Estimates, from a fitted model

# ML-estimated band gap E_g [electronvolts]; ML-estimated volume per atom [Å^3]; ML-estimated total thermal conductivity [W/(m K)]; ML-estimated Debye temperature [kelvin]; ML-estimated bulk modulus [GPa]
GaSb0.1As0.9, 1.13, 23.2, 13.8, 333, 72
Tl1.8Cs0.2In2SeS3, 2.21, 27.2, 0.63, 159, 26.4
CsH4Ir3N3O4, 1.95, 12.85, 5.2, 252, 49.9
B4C3 (#166), 2.49, 7.89, 62, 1211, 230
InKS2O6, 4.82, 15.31, 1.98, 279, 27.2
GaAs0.8Sb0.2, 0.96, 23.8, 11.6, 321, 70
Ga5Se6, 2.12, 24.4, 4.11, 225, 41.3
Ge0.02Pb0.97Se0.98S0.03, 0.24, 28.6, 1.39, 166, 51
Ba3Sc2Cu2S2O5, 3.00, 16.75, 1.96, 348, 91
Cu3EuO12Sc4, 1.65, 10.84, 4.60, 525, 175
Ga3Ca9Rb6As11, 1.25, 29.3, 1.30, 226, 33.3
Ge0.95Pb0.05, 0.45, 23.3, 7.6, 322, 71
Al0.61Ga0.39As, 2.15, 22.7, 17.8, 363, 75
RbCu2BiS3, 1.25, 23.2, 0.434, 207, 32.5
ZnLa2S4, 2.74, 23.2, 1.38, 282, 64
Hf3La2K2O10, 5.24, 14.66, 2.86, 441, 129
KH2Br3O9, 5.19, 14.43, 1.09, 243, 18.7
Na0.96Li0.04Br, 6.93, 26.5, 1.85, 219, 20.6
Zn4Sb2I3, 2.07, 30.4, 1.48, 172, 27.7
K2Ga3CuSe5.75Te0.25, 1.70, 26.5, 0.87, 206, 30.8
In2Se2.74Te0.26, 1.57, 29.4, 0.96, 171, 28.6
YRbSe2, 3.23, 30.2, 2.42, 236, 39.3
InGeLaSe, 0.84, 26.3, 6.9, 226, 62
BaNb2Al2O11 (R-3m), 3.74, 13.87, 2.02, 443, 89
Tl9SbSe6, 0.69, 29.4, 0.312, 109, 23.2
CaSb2MoO7, 3.24, 15.32, 1.56, 294, 42.6
Rb2Te0.85Se0.15O4, 3.59, 18.90, 1.14, 233, 35.3
YGdSb2O8, 4.13, 13.16, 4.56, 418, 148
In2FeS3.1Se0.9 (#227), 1.35, 22.9, 1.80, 247, 58
CrSiSe3, 1.13, 22.0, 1.96, 262, 42.2
Sn2Sb2SeS4, 1.17, 25.1, 0.83, 211, 34.9
TiMn3O4, 1.97, 10.78, 4.79, 498, 145